Machine-learning estimates, not calculations

Within ML-HSE06, Ga on Si's site next to Se on Si's site in diamond cubic Si [Fd-3m] is found to have a binding energy (energy cost of separating the pair) for (Ga$_{Si}$–Se$_{Si}$)$^{+1}$ formed from Ga$_{Si}^{-1}$ + Se$_{Si}^{+2}$ of 1.41 eV.